Estimates, from a fitted model

# ML-estimated forbidden gap [eV]; ML-estimated volume per atom [Å^3]; ML-estimated high-frequency dielectric constant; ML-estimated incompressibility [gigapascals]
Pr0.6La0.4N, 1.24, 17.9, 10.2, 121
Mg6RbHS3O13, 6.70, 12.3, 2.57, 65
Hg3Li2S4, 2.15, 21, 6.3, 38.8
Pnma TbCuH3SO6.94Cl0.06, 3.31, 10.5, 2.90, 61
Al0.64In0.36P, 2.35, 22, 8.0, 80
R3 Li2SnTe0.41S0.59O6, 4.43, 11.1, 2.97, 76
Zn0.88In0.12S, 3.22, 21, 5.3, 72
BiSCl0.95I0.05, 1.86, 26, 8.0, 29.9